Estimated by a model fitted to DFT

cubic Ca₃BiN(110) covered by hexagonal Nb₃Se₄(101̄0) / ML-estimated r²SCAN+rVV10 (remark: this method failed a lab check: work of separation) / work of separation: 0.99 J/m²
rhombohedral AgScO₂(011̄2) covered by face-centered cubic Th(100) / ML-estimated r²SCAN+rVV10 (remark: this method failed a lab check: work of separation) / work of separation: 2.53 J/m²
Fm-3m Al(110) on P63/mmc GaSe(0001) / ML-estimated r²SCAN+rVV10 (remark: this method failed a lab check: work of separation) / work of separation: 0.29 J/m²
tetragonal TiAl₃(101) covered by tetragonal VNi₃(112) / ML-estimated r²SCAN+rVV10 / work of separation: 4.13 J/m²
cubic AgCl(100) covered by B1 TbTe(100) / ML-estimated r²SCAN+rVV10 (remark: this method failed a lab check: work of separation) / work of separation: 1.12 J/m²
NaCl-type KH(100) covered by tetragonal ZnP₂(001) / ML-estimated r²SCAN+rVV10 / work of separation: 0.59 J/m²
V-terminated V₂AlC(0001) covered by Pt(111) / ML-estimated r²SCAN+rVV10 (remark: this method has passed no lab check, and failed one on pairs that react) / work of separation: 6.27 J/m²
R32 Ni3Se2(10-11) on Fm-3m Fe3Si(110) / ML-estimated r²SCAN+rVV10 / work of separation: 2.14 J/m²
hexagonal BaAgSb(101̄2) covered by orthorhombic GeSe(100) / ML-estimated r²SCAN+rVV10 / work of separation: 0.73 J/m²
Pm-3m TmAu(110) on Fm-3m Li2S(111) / ML-estimated r²SCAN+rVV10 (remark: this method failed a lab check: work of separation) / work of separation: 0.8 J/m²
rhombohedral Fe₂O₃(011̄2) covered by orthorhombic Pd₂B(101) / ML-estimated r²SCAN+rVV10 (remark: this method failed a lab check: work of separation) / work of separation: 1.57 J/m²
Ni₂Si(101) covered by Na(110) / ML-estimated r²SCAN+rVV10 (remark: this method has passed no lab check, and failed one on pairs that react) / work of separation: 1.59 J/m²
α-Ga(100) covered by TaN(112̄0) (P6̄m2) / ML-estimated r²SCAN+rVV10 / work of separation: 2.71 J/m²
cubic InP(110) covered by cubic YPt₃(100) / ML-estimated r²SCAN+rVV10 (remark: this method failed a lab check: work of separation) / work of separation: 2.78 J/m²
half-Heusler YNiSb(110) covered by trigonal SnS₂(0001) / ML-estimated r²SCAN+rVV10 / work of separation: 1.25 J/m²
orthorhombic Bi₂SiO₅(100) covered by orthorhombic Ru₄Si₃(010) / ML-estimated r²SCAN+rVV10 (remark: this method failed a lab check: work of separation) / work of separation: 2.03 J/m²
I41/amd SrCu2O2(100) on Cmc21 Si2N2O(110) / ML-estimated r²SCAN+rVV10 / work of separation: 2.46 J/m²
cubic CaS(100) covered by trigonal MgAl₂C₂(0001) / ML-estimated r²SCAN+rVV10 / work of separation: 0.63 J/m²
cubic Ag₂O(100) covered by rhombohedral perovskite LaCuO₃(011̄2) / ML-estimated r²SCAN+rVV10 (remark: this method failed a lab check: work of separation) / work of separation: 1.52 J/m²
tetragonal Si₃Ge(110) [diamond structure (100)] covered by tetragonal Cr₅B₃(001) / ML-estimated r²SCAN+rVV10 (remark: this method failed a lab check: work of separation) / work of separation: 4.64 J/m²
B3 AlSb(100) covered by orthorhombic Pd₃Te₂(010) / ML-estimated r²SCAN+rVV10 (remark: this method failed a lab check: work of separation) / work of separation: 1.7 J/m²
B2 TbZn(100) covered by cubic LaCd(100) / ML-estimated r²SCAN+rVV10 / work of separation: 2.18 J/m²
orthorhombic Sr₃Sn₂O₇(100) covered by cubic Cu₃Au(100) / ML-estimated r²SCAN+rVV10 (remark: this method failed a lab check: work of separation) / work of separation: 1.04 J/m²
Pm-3n Nb3Ge(111) on R-3 YI3(0001) / ML-estimated r²SCAN+rVV10 (remark: this method failed a lab check: work of separation) / work of separation: 0.73 J/m²